Q: What does ML-r2SCAN meta-GGA give for cubic Cs2LiEuF6 in Fm-3m?
A: The formation energy is -3.43 eV/atom.

Task: estimate the ML-r2SCAN meta-GGA result for monoclinic Cr2Ge7B10 in C2/m.
Answer: formation energy 0.09 eV/atom

Q: What does ML-r2SCAN+rVV10 give for orthorhombic Sr(H2Se)(SeH)2 in Pmc2_1?
A: The formation energy is -0.62 eV/atom.

Task: estimate the ML-r2SCAN meta-GGA result for orthorhombic YTiAg in Cmcm.
Answer: formation energy -0.09 eV/atom